Estimates from a network trained on simulations for materials that may not exist:

* Zr2CaBi2 in Cmc21: ML-r2SCAN+rVV10 bulk modulus 66 GPa
* SrHgF4 in C2/c: ML-HSE06 estimated band gap 4.5 eV
* BaF2(110)/Cd(0001) interface: ML-r2SCAN+rVV10 (remark: this method failed a lab check) work of separation 0.4 J/m²
* amorphous Ni47Si29W24: ML-r²SCAN (remark: a learned potential made the glass) formation energy -0.2 eV/atom
* La3Ag4Ga4 in Immm: ML-r²SCAN plasma frequency 3.4 eV
* Sn in R-3m, dilute As solute: ML-r2SCAN+rVV10 heat of solution from its element 0.3 eV
* ScO2Pd3 in P-1: ML-r²SCAN plasma frequency 2.9 eV
* GaAs/In0.3125Al0.6875As0.875P0.125 heterostructure, strained to GaSb (001): ML-HSE06+SOC (remark: this method failed a lab check) electron barrier from the first layer into the second 0.7 eV
* SrLaAlHfO6 in R3, interstitial Ag: an ML model of the study of a defect (r2SCAN, against HSE06's band edges) (remark: further charges may be stable) defect's formation energy in mid-gap, under the growth that favours it 6.3 eV
* CaZn3Ti2Sn2O12 in P1: ML-HSE06, on the structure from HSEsol electronic permittivity in HSE06 4.4
* MgFe2O6 in P-31m, Fe–Mg antisite pair, charge: 0: ML-r²SCAN energy to exchange two nearby atoms 1.9 eV
* Sb2W2SeO12 in Pm: ML-G0W0 with spin-orbit coupling estimated band gap 4.2 eV